Estimates, from a fitted model

For each compound: ML-estimated fundamental gap [electron-volts]; ML-estimated room-temperature thermal conductivity [W m⁻¹ K⁻¹]
monoclinic Sn₃V₀.₁B₀.₉F₉ (space group P2₁/c, monoclinic), 3.6 0.90
TiBSbO₂, 0.77 5.7
Hg₇.₅As₄Cl₄.₈I₁.₂, 1.8 0.464
Si₀.₁Sn₀.₉Bi₄Te₇, 0.18 0.73
Mn(ClO₃)₂, 3.4 2.68
BeCu₂GeTe₂O₂, 1.1 2.41
K₂.₇Rb₀.₃SbTe₃, 1.6 0.61
AgCuGeHgS₄, 1.4 0.82
NaScIn₂Te₅, 1.1 0.79
Ga₆SbP₅, 1.8 16.2
Ba4.6Sr0.4Pt2O9, 1.9 1.53
Nd₃W(FO₂)₃, 3.8 1.70
Bi₂CuO₆, 1.1 6.3
SrYbCuS3 (space group Pnma), 2.0 1.40
orthorhombic Bi₃.₇La₀.₃Ti₃O₁₂ (space group Aea2, orthorhombic), 3.7 1.16
Ti₀.₉₈Te₀.₀₂H₃CO₅, 3.8 2.02